Estimates, from a fitted model

ML-estimated average atomic volume [Å³]:
Al2Si0.4Zr0.6O5 | 10.69
GdBN2 | 11.67
V0.25Ni0.75As | 14.58
Gd3Te | 29.6
Li2ZnP2O7 | 11.22
SrPdIrO6 | 13.84
TaBr3 | 27.0
CuZnAuO3F | 11.97
VNi2Si | 11.58
As4I2O5 | 21.2
EuPd5 | 17.68
TbP5 | 20.2
Cs2Si2S5 | 30.2
MnH6C6N2ClO2 | 11.62
Ca2PBrO4 | 15.08
La2Mn3Ni9P7 | 13.63
As2CdSe18N12O6F12 | 19.84
NdB | 19.11
Ca5MgO24Se6 | 13.03
RbZrPdF7 | 15.59
Rb3Ho3P4Se16 | 28.8
Ca4SnO4 [P-1] | 17.08
Ti3Si0.95Ge0.05C2 | 11.99
Ho2CrCo0.9Mg0.1O6 | 11.11